Rough figures, taken from calculations and perturbed at random.

In the approximate DFT (r2SCAN) description of a carbon dopant on a gallium site next to a carbon dopant on a nitrogen site in α-gallium nitride, the energy of the lowest-lying structure found with net charge 0 and pair distance 3.74 Å, referenced to the closest pair is about 1.02 eV.
The table lists the approximate DFT (r2SCAN) ΔEm for 3D migration for Nᵢ migration in rock salt magnesium oxide (q = -1) as about 0.98 eV.
The approximate HSE06+SOC prediction for the valence-band edge of Al₀.₄₃₇₅Ga₀.₅₆₂₅As above that of Al₀.₂₅Ga₀.₇₅As of the interface of AlGaAs (Al fraction 0.4375) with AlGaAs (Al fraction 0.25), strained to GaAs (001) is -0.02 eV.
Note on the GaAs/Ge(110) heterojunction with Si replacing an interfacial Ge atom (0.73×10¹⁴ atoms/cm²): shift in band alignment of GaAs with respect to germanium with approximate DFT (r2SCAN) is 0.0 eV.
The approximate r2SCAN with HSE06 band edges data give the ΦBp for a crystalline NbTc electrode on amorphous ZrO₂, with 2 interfacial O atoms per nm² (remark: a learned potential made the glass; doubtful) as 3.89 eV.
With approximate r2SCAN (VASP, relaxed), the ΔΦBn for carbon incorporated in the film on the germanium site surrounded by 1 nickel and 3 germanium atoms (site 3) in sample 1 of germanium contacted with amorphous Ni₀.₅₀Ge₀.₅₀ is about 0.00 eV.
